Output of a DFT surrogate.

We ran ML-r2SCAN on Ni3Ir intermetallic [Cmmm] and found that its spontaneous magnetization is 0.682 T. When K2Fe(HPS4)(H2PS4)F2 [P21] is calculated with ML-r²SCAN+U, the spontaneous magnetization is 0.013 T. When Ca2Mg2Ir3Au9 [Imm2] is calculated with ML-r2SCAN, the spontaneous magnetization is 0.017 T. We ran ML-r2SCAN on GaNi6Rh intermetallic [P3] and found that its spontaneous magnetization is 0.536 T.